{"compound": "Al–Si–Y–B–O–N glass (18.9 at.% Al, 16 at.% Si, 5 at.% Y, 2.1 at.% B, 31.9 at.% O and 26.1 at.% N)", "method": "ML-r²SCAN", "remark": "a learned potential made the glass", "DC dielectric constant": 9.6}
{"compound": "GeAsTeSe glass (atomic ratio Ge:As:Te:Se = 15:23:28:34)", "method": "ML-r²SCAN", "remark": "a learned potential made the glass", "DC dielectric constant": 14.1}
{"compound": "Ta–Si–Zr–Hf–O glass (15.1 at.% Ta, 8.3 at.% Si, 4.6 at.% Zr, 2.8 at.% Hf and 69.2 at.% O)", "method": "ML-r²SCAN", "remark": "a learned potential made the glass", "DC dielectric constant": 13.0}
{"compound": "Zr–Ba–O–N glass (30.5 at.% Zr, 6.3 at.% Ba, 55 at.% O and 8.2 at.% N)", "method": "ML-r²SCAN", "remark": "a learned potential made the glass", "DC dielectric constant": 22.3}